1. ClMoNdO4 [Pbam, orthorhombic], point defect V_Nd: ML-HSE06 (remark: further charges may be stable; 4f levels left out) (0/-) level relative to the valence band maximum 1.41 eV